Machine-learning estimates, not calculations

Task: estimate the surrogate r2SCAN+rVV10 result for P4/mbm Ta3B2(111) on C2/m Nb2Se(001).
Answer: work of separation 2.88 J/m²